Machine-learning estimates, not calculations

formula; space group; case; theory; remark; result
theta-aluminum oxide; -; cobalt–niobium complex (Coᵢ–Nb_Al); surrogate HSE06; -; association energy (isolated defects minus complex) for Nb_Al⁺ + Coᵢ⁺ → (Nb_Al–Coᵢ)²⁺ -0.26 eV
BAs; F-43m; Ta migration by the interstitial mechanism, zinc-blende, charge -1; ML-predicted HSE06; -; migration barrier 2.56 eV
monoclinic hafnia; P2₁/c; hydrogen–carbon complex (Hᵢ–Cᵢ); ML-predicted HSE06; -; association energy (isolated defects minus complex) for Fermi level at the host's own trapped hole's level -0.8 eV
CuAu-I ordered InGaAs2; P-4m2; In on As's site next to Nb on Ga's site, an ordered alloy; surrogate HSE06; shallow levels aren't counted; donor level (+/0) above E_v 0.05 eV